# Learned estimates of DFT results for possibly hypothetical materials

With ML-r2SCAN + SOC, we obtain for ordered MgGe0.5Si0.5As2 [I-4] a valence spin splitting coefficient α of 0.1378 eV Å.
Calculations on GaRb2H5 [P4/mmm] with ML-r2SCAN + SOC yield a valence spin splitting coefficient α of 0.0000 eV Å.
With ML-r2SCAN + SOC, we obtain for C5H4AgNAu [C2/c] a valence spin splitting coefficient α of 0.0000 eV Å.
Calculations on Cs2ErInBr2Cl4 [P4/mnc] with ML-r2SCAN + SOC yield a valence spin splitting coefficient α of 0.0000 eV Å.
With ML-r2SCAN + SOC, we obtain for ThCeSe4I2Br2 [P1] a valence spin splitting coefficient α of 0.1194 eV Å.
Calculations on BaP2Se4 [Cc] with ML-r2SCAN + SOC yield a valence spin splitting coefficient α of 0.1493 eV Å.
With ML-r2SCAN + SOC, we obtain for ReTl2Br2Cl4 [I4/mmm] a valence spin splitting coefficient α of 0.0000 eV Å.
Calculations on zero-dimensional perovskite SnCs4Br6 with ML-r2SCAN + SOC yield a valence spin splitting coefficient α of 0.0000 eV Å.
Calculations on ZrLiRbO3 [P-1] with ML-r2SCAN + SOC yield a valence spin splitting coefficient α of 0.0000 eV Å.
With ML-r2SCAN + SOC, we obtain for C4H8Br2O5 [Pnma] a valence spin splitting coefficient α of 0.0000 eV Å.
Calculations on indium dihydride [Pnma] with ML-r2SCAN + SOC yield a valence spin splitting coefficient α of 0.0000 eV Å.
With ML-r2SCAN + SOC, we obtain for Ga2AgLiS4 [P1] a valence spin splitting coefficient α of 0.1196 eV Å.